Estimates from a network trained on simulations for materials that may not exist

Formula & Symmetry & Case & Method & Remark & Result \\
\hline
ThZr3CN3 & Pm-3m & (100) surface & ML-RPBE & - & RPBE adsorption energy of C 2.4 eV \\
Li3GaCu8O12 & Amm2, orthorhombic & - & ML-r²SCAN & - & formation enthalpy -1.1 eV/atom \\
RbBaNbO4 & P4/nmm & (001) surface, from the bulk band edges & ML-r2SCAN+U & - & ionization energy 3.8 eV \\
Mo5N4(210) slab & Pnma, orthorhombic & - & ML-r²SCAN & - & work function 4.3 eV \\
CaReF6(11-20) slab & R-3, rhombohedral & from the bulk band edges & ML-r²SCAN & - & ionization energy 7.0 eV \\
GaO0.91N0.39/GaAs & - & - & ML-r2SCAN with hybrid band edges & a learned potential made the glass; this method failed a lab check & electron barrier height -0.2 eV \\
non-crystalline La0.36Nb0.33Al0.31O1.83 & - & - & ML-r2SCAN+rVV10 & a learned potential made the glass & formation energy relative to the pure elements -3.3 eV/atom \\
Ca2TiGeO6 & P21/c, monoclinic & - & ML-r²SCAN & - & effective mass (holes) 3.1 m₀ \\
Sr2TiO4 (001) deposited on CrSi2 (10-10) & - & - & ML-r2SCAN+rVV10 with HSE06 band edges & - & VBO (Sr2TiO4 relative to CrSi2) -3.2 eV \\
solid solution of manganese in palladium at a temperature of 400 K & - & - & ML-r²SCAN & - & grain boundary segregation free energy 0.0 eV \\
LuHgTi2N2 & P63/mmc & neutral N vacancy, N-rich & ML-r²SCAN & - & formation energy E_f 4.6 eV \\
MoPd6Zn & P4/mmm, tetragonal & - & ML-r²SCAN & - & K_0 194 GPa \\